Al(111) on CaMoO4(001) (scheelite structure) | ML-r2SCAN+rVV10 (remark: this method failed a lab check) | ideal work of separation 0.8 J m⁻²
CoSi(110)–Al3Sc(111) interface | ML-r2SCAN+rVV10 (remark: this method failed a lab check) | ideal work of separation 2.6 J m⁻²
B-terminated ZrB2(0001)–Nb(110) interface | ML-r2SCAN+rVV10 (remark: this method failed a lab check) | ideal work of separation 6.5 J m⁻²
ZnAl2O4(001)–CuAu(101) interface | ML-r2SCAN+rVV10 (remark: this method failed a lab check) | ideal work of separation 0.8 J m⁻²
Ca-terminated CaZrO3(010)–Au(001) interface | ML-r2SCAN+rVV10 (remark: this method failed a lab check) | ideal work of separation 0.9 J m⁻²
rock salt-structured TaN(001)–Pt3Sn(111) interface | ML-r2SCAN+rVV10 (remark: this method failed a lab check) | ideal work of separation 3.1 J m⁻²
B-terminated TiB2(0001)–Nb(110) interface | ML-r2SCAN+rVV10 (remark: this method failed a lab check) | ideal work of separation 6.4 J m⁻²
Nb2C(0001)–Os(0001) interface | ML-r2SCAN+rVV10 (remark: this method failed a lab check) | ideal work of separation 6.2 J m⁻²
BaO(110)–Cu(001) interface | ML-r2SCAN+rVV10 (remark: this method failed a lab check) | ideal work of separation 1.1 J m⁻²
RuB2(210)–CuZn(110) interface | ML-r2SCAN+rVV10 (remark: this method failed a lab check) | ideal work of separation 2.9 J m⁻²
LiNbO3(11−20)–Nb(110) interface | ML-r2SCAN+rVV10 (remark: this method failed a lab check) | ideal work of separation 2.5 J m⁻²
Ni2B(101)–Sr(001) interface | ML-r2SCAN+rVV10 (remark: this method failed a lab check) | ideal work of separation 2.3 J m⁻²
La(111) on In2O3(110) (bixbyite structure) | ML-r2SCAN+rVV10 (remark: this method failed a lab check) | ideal work of separation 3.2 J m⁻²
MgAl2O4(001)–Ca(111) interface | ML-r2SCAN+rVV10 (remark: this method failed a lab check) | ideal work of separation 0.7 J m⁻²
LiF(001)–Sc(0001) interface | ML-r2SCAN+rVV10 (remark: this method failed a lab check) | ideal work of separation 0.4 J m⁻²
YF3(111)–Ag(111) interface | ML-r2SCAN+rVV10 (remark: this method failed a lab check) | ideal work of separation 0.5 J m⁻²